a-As–Sb–Se (27 at.% As, 21 at.% Sb and 52 at.% Se) by ML-r2SCAN+rVV10 (remark: a learned potential made the glass) → formation energy -0.08 eV/atom
amorphous SiO2/HfO2 with an oxide layer of 50% Ra and 50% Nb by ML-DFT-r2SCAN (remark: a learned potential made the glass; this method failed a lab check; the HfO2 is largely crystalline) → V$_{th}$ shift -0.769 V
Al$_4$C$_8$Hf$_4$Si$_3$ [#47] by ML-r2SCAN+rVV10 → predicted energy band gap 0.00 eV
O$_{10}$Pt$_2$Sc$_2$Te (001) [#14], from the bulk band edges by ML-DFT-HSE06 → ionization energy 7.14 eV
YPO4 [I41/amd], C on O's site by ML-DFT-HSE06 (remark: further charges may be stable) → acceptor level (1-/0) above E$_v$ 4.23 eV
Cd$_4$Hg$_3$Mn$_2$Se$_4$Te$_8$Zn$_3$ [#9], vacancy on the Zn sublattice by ML-r2SCAN with HSE06 band edges (remark: further charges may be stable) → acceptor level (1-/0) above E$_v$ 0.24 eV
C11H11ClN2O3 [P-1] by ML-r2SCAN+rVV10 → average electron effective mass 7.5 m_0
CsAuTlIn3 [Cmcm], (010) surface by ML-r2SCAN+rVV10 → E$_{vac}$ − E$_F$ 2.18 eV
Ba$_2$N$_2$Ni [#139] by ML-DFT-r2SCAN → isotope-pure κ$_{ph}$ at T = 300 K, averaged over directions (BTE, r2SCAN) 3.9 W/mK
CsLiF2 [C2/c] by ML-DFT-HSE06 → ε$_∞$ 2.13
AgIn$_3$La$_6$RhSe$_8$Te$_7$ [#1] by ML-DFT-r2SCAN → average electron effective mass 6.4 m_0
Zr5Fe [C2/m] by ML-DFT-r2SCAN → G 39.7 GPa
Al$_3$FeGe$_2$Sc$_3$ (21$\bar{3}$0) [#189] by ML-DFT-r2SCAN → E$_{vac}$ − E$_F$ 3.65 eV
amorphous Mo54La46 oxynitride with 17% N by ML-r2SCAN+rVV10 (remark: a learned potential made the glass) → Young's modulus 72 GPa
GaPrSb$_2$ (041) [#20] by ML-r2SCAN+rVV10 → E$_{vac}$ − E$_F$ 4.18 eV
AlBrCa$_2$O$_3$ (112) [#129], from the bulk band edges by ML-DFT-HSE06 → ionization energy 5.97 eV